crystalline Sc3NiN4 electrode on amorphous ZrO2, with 7 interfacial O atoms per nm² | ML-r²SCAN (remark: a learned potential made the glass; this method failed a lab check) | Φm,eff: 4.07 eV
Li2BaW2O8 (C2/c), (11-1) surface | ML-r²SCAN | specific surface energy: 0.37 J/m^2
trigonal C20H14Co (P3m1) | ML-r2SCAN+rVV10 | estimated band gap Eg: 0.57 eV
PbZr0.25Sn0.75O3/CaHfO3, strained to KNbO3 (001) | an ML model of a dielectric-dependent hybrid + spin-orbit coupling (remark: this method failed a lab check) | valence-band offset (PbZr0.25Sn0.75O3 minus CaHfO3): 0.86 eV
tetragonal Ba3Np2N6 (I4/mmm) | ML-r²SCAN | modulus of elasticity in shear: 46.3 GPa
amorphous Si0.14Sb0.23Se0.63 | ML-r2SCAN+D3 (remark: a learned potential made the glass) | formation energy: -0.29 eV/atom
triclinic TiGe3 (P-1) | ML-r²SCAN | estimated band gap Eg: 0.00 eV
Pm-3m ScRh3(100) on P42/nmc ZrO2(001), fit 3 | ML-r2SCAN+rVV10 (remark: this method failed a lab check) | work of interfacial separation: 2.29 J/m^2
hexagonal InSe (P-6m2), In vacancy defect (Vac_In), in the growth environment that most promotes this defect | ML-r2SCAN+rVV10 with HSE06 band edges (remark: further charges may be stable) | formation energy ΔEf with the Fermi level at the center of the bandgap: 1.89 eV
monoclinic Mg(NO3)2 (P2_1) | ML-DD-RSH-CAM | estimated band gap Eg: 8.98 eV
CaTa2Zn2Cu6O14 (C2/c) | ML-r²SCAN | modulus of elasticity in shear: 55 GPa
monoclinic C10H6O4 (P2_1/c) | ML-r2SCAN+rVV10 | modulus of elasticity in shear: 7.8 GPa
rhombohedral Na3Li9Mn4O14 (R-3) | ML-r2SCAN+U | conduction-band effective mass: 6.4 m0
Al4In2AgP6Au7 (P2/m) | ML-r²SCAN | ΔHf: -0.33 eV/atom
rhombohedral CeAu3Al7 (R-3c) | ML-r²SCAN | plasma energy ħω_p: 2.76 eV
Al0.0625Ga0.9375As0.3125P0.6875/GaAs, strained to GaAs (001) | ML-HSE06 + spin-orbit coupling (remark: this method failed a lab check) | conduction-band offset (GaAs minus Al0.0625Ga0.9375As0.3125P0.6875): -0.17 eV